Neural-network predictions for real and hypothetical materials (not simulated directly):

ML-r2SCAN run on Zr2Ni2GaBi intermetallic (I-42d) finished: maximum piezoelectric coupling k² for the thickness mode = 0.00 %
ML-r2SCAN run on ScIn(BO3)2 (R-3) finished: binding energy of the electron polaron = 185 meV
ML-r2SCAN+rVV10 run on ferroelectric orthorhombic zirconia(100)/monoclinic Ta2Te3(20-1) junction finished: shortest film–substrate distance = 3.07 Å
ML-r2SCAN run on LaAgAl2 intermetallic (I4/mmm) finished: R(650 nm) = 62.8 %